{"formula": "triclinic V7Si3Ir7RhW14", "sg": "P1", "xc": "ML-DFT-r2SCAN", "E_form (SOC) [eV atom⁻¹]": -0.3}